Estimates for ideal, clean interfaces

CoPt (101) (P4/mmm)/Bi2Ir2O7 (111) (Fd-3m) interface by ML-predicted r²SCAN+rVV10 -> work of separation 2.2 J/m²
Pt3Ge2 (100) (Pnma)/CaWO4 (112) (I4_1/a) interface by ML-predicted r²SCAN+rVV10 (remark: this method failed a lab check: work of separation) -> work of separation 0.8 J/m²
Pd (111) (Fm-3m)/CoSi (111) (P2_13) interface by ML-predicted r²SCAN+rVV10 -> work of separation 4 J/m²
IrGe (001) (Pnma)/LaNi2 (111) (Fd-3m) interface by ML-predicted r²SCAN+rVV10 -> work of separation 3.2 J/m²